Estimates, from a fitted model

Columns: ML-estimated elastic constant C44 [GPa]; ML-estimated shear modulus [GPa]
YbSbS4, 20 19
CoAgNi, 65 51
LaO, 54 66
Nb11Fe3B3C3, 130 130
Ta0.58W0.42, 90 90
Pt0.4Rh0.6, 150 120
Na0.92Nd0.08, 4.3 2.8
Ti4Ga3Ni, 77 65
Co2SO2, 48 52
Mo3In4.35Te2.65, 30 26
Ag0.97Pd0.03, 47 32
V0.9147Ti0.0283O, 100 90
Mg2C, 71 90
SrTlF3, 16 18
Tl0.2In0.8, 5.7 5.9
Tl3SbTe3, 9 6.6